# Estimates from a network trained on simulations for possibly hypothetical materials (not simulated directly)

Crystal & Symmetry & Case & Functional & Remark & Result \\
\hline
amorphous Fe69B19Nb12 & - & - & ML-r²SCAN & a learned potential made the glass & formation energy 0.03 eV atom⁻¹ \\
Cs6Pu2PaBr12O6 & Pnma & - & ML-r2SCAN+U+rVV10 & - & shear elastic modulus 7.1 GPa \\
non-crystalline Co$_{60}$B$_{28}$C$_{12}$ & - & - & ML-r²SCAN & a learned potential made the glass & formation energy 0.11 eV atom⁻¹ \\
InP–GaP$_{1-x}$Sb$_{x}$ (x = 0.6875) heterointerface on a (110) Si$_{0.5625}$Ge$_{0.4375}$ substrate & - & - & ML-HSE06 with spin–orbit coupling & this method failed a lab check & band offset CBM(GaP$_{0.3125}$Sb$_{0.6875}$) − CBM(InP) 0.14 eV \\
Cmcm CaPtO3(010) on P42/mnm GeO2(100) & - & - & ML-r2SCAN+rVV10 with HSE06 band edges & - & band offset VBM(CaPtO$_{3}$) − VBM(GeO$_{2}$) 2.55 eV \\
WNi$_{3}$O$_{6}$ & R-3 & - & ML-r2SCAN+U & - & hole effective mass 4.9 m_0 \\
Zn$_{3}$Ga & Pmm2 & - & ML-r²SCAN & - & shear elastic modulus 23.3 GPa \\
ScBi$_{3}$S$_{6}$(11-20) & R-3m & from the bulk band edges & ML-HSE06 & - & IP 5.80 eV \\
Tl$_{2}$SiTe$_{5}$ & I4/mcm & neutral Te vacancy, Te-rich regime & ML-r²SCAN & - & E$_{f}$ 0.75 eV \\
Zr$_{2}$CoCaO$_{6}$ & R-3 & - & ML-r²SCAN & - & isotopically pure average lattice thermal conductivity at 300 K (r2SCAN, BTE) 5.1 W m⁻¹ K⁻¹ \\
Ni$_{3}$Th$_{3}$As$_{4}$ & I-43d & - & ML-r2SCAN+rVV10 & - & E$_{form}$ -1.15 eV atom⁻¹ \\
Pd$_{2}$Ag$_{3}$NiV$_{3}$ & Pm-3n & - & ML-r²SCAN & - & α$_{V}$/3 at 300 K 13.6 ppm/°C \\
non-crystalline Si$_{0.55}$Al$_{0.45}$O$_{1.204}$N$_{0.38}$ & - & - & an ML model of a learned potential & - & mass per unit volume 2.70 g/cm^3 \\
Sc$_{3}$C & Pmmn & - & ML-r2SCAN, quasi-harmonic to first order & - & average linear CTE at 300 K (r2SCAN) 7.9 ppm/°C \\
amorphous Ti51Ge33Zr16 oxide & - & - & ML-r²SCAN & a learned potential made the glass & zero-frequency dielectric constant 17.5 \\
β-Al$_{1.25}$In$_{0.25}$Ga$_{0.5}$O$_{3}$–β-Al$_{x}$In$_{1-x}$GaO$_{3}$ (x = 0.75) heterointerface on a (010) β-Ga$_{2}$O$_{3}$ substrate & - & - & an ML model of a dielectric-dependent hybrid with spin–orbit coupling & this method failed a lab check & band offset VBM(β-Al$_{1.25}$In$_{0.25}$Ga$_{0.5}$O$_{3}$) − VBM(β-Al$_{0.75}$In$_{0.25}$GaO$_{3}$) -0.16 eV \\